Predictions of a model fitted to DFT for real and hypothetical materials

Compound  Space group  Case  Method  Remark  Result
TaNb11Fe2BiIr8  C2/c  -  ML-DFT-r2SCAN  -  plasma frequency 2.64 eV
InCdSbTe  R3m, No. 160  V(Cd), at the allowed chemical potentials that minimize its formation energy  ML-r²SCAN+rVV10 with HSE06 band edges  further charges may be stable  formation energy with Fermi level in mid gap 1.30 eV
Ga5Pt3Ge  P3m1, No. 156  (11-20)-oriented surface  ML-RPBE  -  adsorption energy of O by RPBE 0.36 eV
Sr4GeN4  P21/c, No. 14  Ag(i)  an ML model of the study of a defect (r²SCAN, against HSE06's band edges)  further charges may be stable  defect's formation energy in mid-gap, under the growth that favours it 2.22 eV
Hg0.625Cd0.375Se/In0.25Al0.75As0.25Sb0.75 on InAs0.6875Sb0.3125(001)  -  -  ML-HSE06 with spin–orbit coupling  this method failed a lab check  electron barrier from the first layer into the second 1.57 eV
PdPo7O16  P-1, No. 2  (01-1)-oriented surface  an ML model of the study of adsorption in HSE06+D4 (starting from r²SCAN's structures)  -  adsorption energy of OH by HSE06+D4 1.62 eV
Tl3(B12H12)Cl  R-3m  -  ML-r²SCAN and r²SCAN+rVV10  -  electronic permittivity 3.70
ZrMgSr2Te5  Pna21, No. 33  -  ML-r²SCAN+rVV10  -  mean electron effective mass 0.70 m_e